Estimates from a network trained on simulations for possibly hypothetical materials (not first-principles results).

## Cr3B2Rh2W3(10-14) slab (R-3)
ML-r2SCAN meta-GGA results
work function: 4.35 eV

## Ta2GaSb3Se5O6 (I-4)
ML-HSE06 hybrid DFT results
electronic permittivity: 7.60